Surrogate-model predictions

ML-estimated r²SCAN+rVV10 run on cubic YH2(111) deposited on wurtzite-stannite Cu2HgSiS4(010) (remark: this method failed a lab check: work of separation) finished: ideal work of separation = 1.4 J m⁻²
ML-estimated r²SCAN+rVV10 run on body-centered cubic Na(100) deposited on orthorhombic SiSe2(110) (remark: this method failed a lab check: work of separation) finished: ideal work of separation = 0.9 J m⁻²